Machine-learning estimates, not calculations

SiC, Bi_C bound to a nearest-neighbour C vacancy carrying total charge -1, 3C by ML-estimated HSE06 → migration barrier 5.47 eV